# Estimates from a network trained on simulations for possibly hypothetical materials (not simulated directly)

Calculations on Zn0.0625Cd0.9375Se/Cd0.1875Mg0.8125Se0.8125Te0.1875 on Zn0.375Cd0.625Se(001) with ML-HSE06 + spin-orbit coupling (remark: this method failed a lab check) yield a conduction band lineup (Cd$_{0.1875}$Mg$_{0.8125}$Se$_{0.8125}$Te$_{0.1875}$ measured from Zn$_{0.0625}$Cd$_{0.9375}$Se) of 0.99 eV.

Calculations on Zn0.4375Mg0.5625S0.5625Se0.4375/AlP0.75Sb0.25 on InAs(001) with ML-HSE06 + spin-orbit coupling (remark: this method failed a lab check) yield a conduction band lineup (AlP$_{0.75}$Sb$_{0.25}$ measured from Zn$_{0.4375}$Mg$_{0.5625}$S$_{0.5625}$Se$_{0.4375}$) of -0.38 eV.